These calculated values have been blurred a little, so none is exact.

Note that the approximate PBE0 binding energy Eb for (Mo_In-V_In)^0 from Mo_In^+ + V_In^- (positive means attraction) for a vacancy–Mo defect pair (VIn–MoIn) in bixbyite diindium trioxide is 3.5 eV.
[approximate hybrid DFT (HSE06)] The binding energy Eb for Fermi energy at the valence band edge (positive means attraction) for a vacancy–C defect pair (VO–CO) in alpha-quartz silicon(IV) oxide (remark: the host may rearrange around C_O–v_O(+4); C_O–v_O(+4) may not be converged) is about -1.98 eV.
Q: What is the approximate PBE0 binding energy Eb for (Al_Zr-N_O)^4+ from Al_Zr^0 + N_O^4+ (positive means attraction) for a N–Al defect pair (NO–AlZr) in m-zirconium(IV) oxide (remark: Al_Zr–N_O(+4) has rearranged away from the named sites)? A: 3.3 eV.
For a Li–Ge defect pair (Li_i–Ge_Si) in α-quartz silicon(IV) oxide, we find the approximate hybrid DFT (HSE06) binding energy Eb for (Ge_Si-Li_i)^+ from Ge_Si^0 + Li_i^+ (positive means attraction) to be 0.20 eV.
Question: For a Sn–In defect pair (SnHf–InHf) in monoclinic hafnium(IV) oxide (remark: the host may rearrange around In_Hf–Sn_Hf(+1); the host may rearrange around In_Hf(+1)), what is the binding energy Eb for Fermi level at the host's own trapped hole's level (positive means attraction) in approximate hybrid DFT (HSE06)? Answer: 0.2 eV.
The approximate hybrid DFT (HSE06) functional places the binding energy Eb for (Al_Ti-H_i)^+ from Al_Ti^0 + H_i^+ (positive means attraction) for Al on Ti's site next to interstitial H in tetragonal SrTiO3 (I4/mcm) (remark: sensitive to the host's soft mode; the perfect host can distort, which the reference lacks) at about -0.4 eV.
The predicted binding energy Eb for (Ca_Al-Zn_Al)^0 from Ca_Al^0 + Zn_Al^0 (positive means attraction) for Ca on Al's site next to Zn on Al's site in alpha-Al2O3 (R-3c), using approximate hybrid DFT (HSE06), is 0.8 eV.
System: a Sc–Ge defect pair (ScZr–GeZr) in m-zirconium(IV) oxide; functional: approximate hybrid DFT (HSE06); binding energy Eb for Fermi energy at the conduction band edge (positive means attraction): -0.1 eV.
[approximate hybrid DFT (HSE06)] The binding energy Eb for (Na_Cd-P_Te)^0 from Na_Cd^- + P_Te^+ (positive means attraction) for a P–Na defect pair (PTe–NaCd) in zinc-blende cadmium(II) telluride (No. 216) (remark: the host may rearrange around Na_Cd–P_Te(0); a lower state of Na_Cd–P_Te(0) may be missing; the host may rearrange around P_Te(+1)) is about 0.7 eV.
Approximate DFT (r2SCAN) puts the binding energy Eb for (Si_N-H_i)^0 from Si_N^- + H_i^+ (positive means attraction) for a H–Si defect pair (H_i–Si_N) in β-trisilicon tetranitride (No. 176) at about 2.31 eV.
In the approximate hybrid DFT (HSE06) description of a Ca–B defect pair (CaAl–BAl) in 2H-aluminium nitride, the binding energy Eb for Fermi energy at the valence band edge (positive means attraction) is 0.41 eV.
Q: What is the approximate hybrid DFT (HSE06) binding energy Eb for Fermi energy at the conduction band edge (positive means attraction) for a Nb–Hf defect pair (NbZr–HfZr) in monoclinic zirconium(IV) oxide? A: about 0.12 eV.
Q: What is the approximate hybrid DFT (HSE06) binding energy Eb for Fermi energy at the valence band edge (positive means attraction) for Sb on Ge's site next to a vacancy of Ge in diamond-cubic Ge (Fd-3m)? A: 0.99 eV.
For Sr on Hf's site next to Zr on Hf's site in monoclinic HfO2 (P21/c), the binding energy Eb for (Sr_Hf-Zr_Hf)^- from Sr_Hf^- + Zr_Hf^0 (positive means attraction) at the approximate hybrid DFT (HSE06) level of theory is about -0.05 eV.
For a vacancy–La defect pair (VO–LaHf) in monoclinic hafnium zirconate (No. 7, chemically ordered alloy), the binding energy Eb for Fermi energy at mid-gap (positive means attraction) at the approximate hybrid DFT (HSE06) level of theory is about 1.00 eV.
The approximate hybrid DFT (HSE06) binding energy Eb for (Ag_Zn-Na_Zn)^0 from Ag_Zn^+ + Na_Zn^- (positive means attraction) for Ag on Zn's site next to Na on Zn's site in zinc-blende ZnS (F-43m) is about 1.16 eV.
